Properties predicted by machine learning for materials that may not exist (not calculations).

When the (010) face of triclinic GeBr<sub>2</sub>H<sub>3</sub> (P1, #1) is calculated with ML-r2SCAN+rVV10, the specific surface energy is 0.1 J/m2. When the (001) surface of Pt8Cu4Ge (I4/mmm) is calculated with ML-r²SCAN, the specific surface energy is 1.6 J/m2. We ran ML-r²SCAN on the (010) surface of Mg3Ga5 (Cmcm) and found that its specific surface energy is 0.7 J/m2. When the (112) face of tetragonal Sr<sub>2</sub>PtH<sub>6</sub> (I4/mmm, #139) is calculated with ML-r²SCAN, the specific surface energy is 0.5 J/m2.